ML-r2SCAN+U predicts that CuMo₂O₇ (P2/c, #13) has a min(E_non-FM) − EFM of -3 meV per magnetic atom.

ML-r²SCAN gives FeMn₂W (P4/mmm, #123) an absorptive part ε2 of the complex permittivity for 633 nm light of 33.9.

ML-r²SCAN gives Zr4CrSb2 (P1) a spin polarization at the Fermi level of 3 %.

ML-r²SCAN gives Ga₂MnTi (I4/mmm, #139) a DOS at EF of 0.539 per eV per atom.

ML-r²SCAN predicts that AgAlSSe (I2₁2₁2₁, #24) has an effective hole mass along the crystallographic c axis of 1.77 mₑ.

ML-r2SCAN with HSE06's shift predicts that amorphous Zr₀.₆Ti₀.₂₇Te₀.₁₃Ox (remark: a learned potential made the glass; this method failed a lab check) has an index of refraction (n) for 633 nm light of 2.232.

ML-r²SCAN gives AgHg2InS4 (I-42m) a F_vib(200 K) of -8.7 meV/atom.

ML-r2SCAN+rVV10 shifted to the HSE06 gap predicts that NH4SbCl6 (C2/c) has a threshold energy for direct absorption of 10 per micrometer of 4.09 eV.

ML-r²SCAN predicts that MgO₄Sr₃ (Pm3̄m, #221) has an electron polaron stabilization energy of 156 meV.

ML-r2SCAN+rVV10 gives a neutral I vacancy in K2Li3Au5I20 (Pmmm) a change in total cell magnetization due to one vacancy of 0.935 Bohr magnetons.

ML-r²SCAN gives BaCa₂Hf₃Mg₂O₄S₇ (P1̄, #2) (at 300 K) a 50% thermal conductivity accumulation frequency of 45.7 cm^-1.

ML-r²SCAN gives IrNTa₃ (Cmcm, #63) a visible transmittance T_vis at a film thickness of 10 nm of 18.8 %.